| crystal | space group | system | theory | remark | result |
|---|---|---|---|---|---|
| Sc2O3 | R-3c | neutral O vacancy, O-rich | ML-r2SCAN+U | - | total magnetic moment change ΔM 0.0 μB |
| HgCd35S28Se8 | P-4m2 | - | ML-r2SCAN+rVV10 | - | cell volume per atom 26 Å3/atom |
| Pb4O2SCl2 | C2/m | - | ML-r2SCAN+rVV10 shifted to the HSE06 gap | - | predicted absorption edge offset above E_g 0.30 eV |
| ZrSn(PO4)2 | P21/m | at T = 300 K | ML-r2SCAN+U | - | lattice heat diffusivity 1.2 mm²/s |
| BaCa2Ga3 | Cmmm | - | ML-r2SCAN meta-GGA | - | absorptance averaged over the solar spectrum in the opaque limit 34 % |
| TaSi2P4 | R3m | - | ML-r2SCAN meta-GGA | - | theoretical density 4.4 g/cc |
| Ra(OH)Br | Pnma | Br vacancy | ML-r2SCAN with HSE06 band edges | further charges may be stable | donor ionization energy (+/0) 1.0 eV |
| Mg3Fe2SiS8 | Aem2 | - | ML-r2SCAN meta-GGA | - | ferromagnetic stabilization energy relative to the lowest competing magnetic order -377 meV per magnetic atom |
| BSSe3H9 | P21/c | - | ML-r2SCAN + spin-orbit coupling | - | spin-splitting coefficient α_VB 0.000 eV Å |
| Y3In5O12 | Ia-3d | - | ML-r2SCAN meta-GGA | - | predicted direct-gap volume deformation potential a_V -2.9 eV |
| Cs3Fe2I9 | P63/mmc | at T = 300 K | ML-r2SCAN+U+rVV10 | - | median phonon mean free path for heat conduction 8 nm |
| CuMg3Si2S8 | P1 | - | ML-r2SCAN meta-GGA | - | magnetisation μ_0M 0.02 T |